Estimates for ideal, clean interfaces

## I4/mcm AgAuF4(112) on Fd-3m Si(111)
surrogate r²SCAN+rVV10 results
work of separation W_sep: 3.93 J m⁻²

## hexagonal Hf₅Al₃N(0001) on top of orthorhombic barium hydride (001)
surrogate r²SCAN+rVV10 results
remark: this method failed a lab check: work of separation
work of separation W_sep: 1.81 J m⁻²

## rhombohedral RbLaSe₂(101̄4) on top of tetragonal silver gallium sulfide (110)
surrogate r²SCAN+rVV10 results
work of separation W_sep: 0.55 J m⁻²

## Pnnm FeAs2(010) on P4/mmm K2PtCl4(001)
surrogate r²SCAN+rVV10 results
work of separation W_sep: 0.15 J m⁻²

## hexagonal YCu₅(0001) on top of hexagonal vanadium aluminum carbide (0001)
surrogate r²SCAN+rVV10 results
work of separation W_sep: 4.55 J m⁻²

## P-3m1 NiTe2(0001) on P63mc AlN(10-10)
surrogate r²SCAN+rVV10 results
remark: this method failed a lab check: work of separation
work of separation W_sep: 0.73 J m⁻²

## trigonal GST(0001) on top of tetragonal RuIn₃(001)
surrogate r²SCAN+rVV10 results
work of separation W_sep: 0.84 J m⁻²

## orthorhombic zinc monoarsenide (100) on top of hexagonal cadmium selenide (112̄0)
surrogate r²SCAN+rVV10 results
work of separation W_sep: 0.64 J m⁻²

## P63/mmc Ho(10-10) on R-3m PtTe(0001)
surrogate r²SCAN+rVV10 results
work of separation W_sep: 2.26 J m⁻²

## orthorhombic dicalcium stannide (100) on top of tetragonal Sr₄As₂O(001)
surrogate r²SCAN+rVV10 results
work of separation W_sep: 1.27 J m⁻²

## hexagonal osmium(0001) on top of hexagonal pentatitanium trisilicide (0001)
surrogate r²SCAN+rVV10 results
work of separation W_sep: 5.43 J m⁻²

## P42/n Zr3Si(100) on I4/mmm ZrH2(101)
surrogate r²SCAN+rVV10 results
work of separation W_sep: 2.61 J m⁻²